Read every value below as a machine-learned estimate of what the stated method would give, not as a calculation or measurement. Some random noise has been added.

Q: What is the ML-predicted HSE06 pair binding energy for a single Sb atom replacing Ti and an extra H atom between lattice sites in adjacent positions in the TiO2 (P42/mnm) lattice (remark: all defects neutral)? A: about 0.4 eV.
If ML-predicted r2SCAN is used for the Cr(110)/orthorhombic perovskite-type LaScO3(100) interface after the addition of S impurities at 4.4e14 cm⁻² (remark: not checked against measurements), the resulting interfacial work of separation (both surfaces relaxed, impurity retained by the one that binds it more strongly) is 0.6 J/m².
Within the ML-predicted r2SCAN approximation, the segregation energy per dopant atom for substitutional Bi at the buried interface of Mo3Si (A15)-covered Si(111) (remark: an idealized interface) takes the value -0.4 eV.
This section concerns a single B atom replacing Si in the interfacial region of BaGe6/Si(110) (remark: an idealized interface), whose segregation energy (negative when the best interface site is more stable than a site inside the semiconductor) in ML-predicted r2SCAN is -0.4 eV.
In the ML-predicted HSE06 description of the vacancy-centred AlV cluster in silicon with an interstitial Ru atom attached, the trapping energy (energy released when the neutral cluster binds one more neutral interstitial) is 3.2 eV.
When the Cr(110)/B-type pentoxide-type Ta2O5(111) junction incorporating 1.0e15 atoms/cm² of H (remark: this method failed a lab check: a work of adhesion's change between two substrates) is treated with ML-predicted r2SCAN+rVV10, the film-substrate work of separation (including relaxation, with the impurity remaining on the surface where it is more stable) is 0.9 J/m².
ML-predicted HSE06 pair binding energy (neutral charge states, negative if unbound) for Y substituting for Ge next to Zr at a site normally held by Ge in SiGe, ordered as zinc blende (the real alloy is random): about 1.06 eV.
The predicted dopant segregation energy (best interface site relative to the semiconductor interior, negative if the interface is preferred) for the Ni interstitial at the Si(111) face beneath a layer of Au (fcc) (remark: an idealized interface), using ML-predicted r2SCAN, is -1.32 eV.
We report the ML-predicted HSE06 pair stabilization energy (energy saved by combining two neutral defects into a neutral complex) for the first-neighbour pair formed by Cl at an interstitial site and Au at a site normally held by Ga in GaN as 2.69 eV.
The ML-predicted HSE06 pair binding strength (energy by which the neutral pair lies below its separate neutral constituents) for the Au-on-In substitution directly beside substitutional Cr on the Ga site in InGaAs2 is 0.7 eV.
